Values estimated by a neural network for real and hypothetical materials

| Formula | Symmetry | Case | Functional | Remark | Result |
|---|---|---|---|---|---|
| Sc2As3BeSe6 | C2/m | - | ML-DFT-r2SCAN | - | interband ε_2 at 1.5 eV 6 |
| Sr3Zn12Ag2GeIr2 | P-6m2 | - | ML-DFT-r2SCAN | - | interband ε_2 at 0.75 eV 58 |
| Cu₃SF₂ | Imm2, no. 44 | - | ML-DFT-r2SCAN | - | total magnetic moment per atom 0.00 μB/atom |
| ordered Ca₃Sb₀.₅P₁.₅ | P2₁/m, no. 11 | - | ML-r²SCAN+rVV10 and r²SCAN | - | hole polaron binding energy 46 meV |
| AgCO₄H₄ | P-1, no. 2 | - | ML-r²SCAN+rVV10 and r²SCAN | - | polaron effective mass m*_p (electron) 7 m_0 |
| TiBeMgO₄ | R-3, no. 148 | - | ML-DFT-r2SCAN | - | total magnetic moment per atom 0.00 μB/atom |
| Sc₆Cs₂Se₆S₃ | P-31m, no. 162 | - | ML-r²SCAN+rVV10 | - | calculated density 4.2 g/cm³ |
| Ti₂N₂BrF | P4mm, no. 99 | - | ML-r²SCAN shifted to the HSE06 gap + spin-orbit coupling | - | linear absorption coefficient (direct transitions, 589 nm) 4 per μm |
| Zn₃Sc₅ | P6₃/mcm, no. 193 | neutral zinc vacancy, Zn-rich | ML-DFT-r2SCAN | - | unrelaxed defect formation energy 1.8 eV |
| FeTbO₄ | I4₁/a, no. 88 | - | ML-r²SCAN+U | 4f moments left out | magnetisation μ_0M 0.01 T |
| La4As2TeS | Imma | - | ML-r²SCAN+rVV10 | - | opaque-surface solar absorptance α_sol 62 % |
| Hf2TiS6 | C2/m | In on Hf's site, in the growth that favours it most | ML-r²SCAN+rVV10 with HSE06 band edges | further charges may be stable | energy of formation for net charge +1 with the electron chemical potential at the VBM 1.4 eV |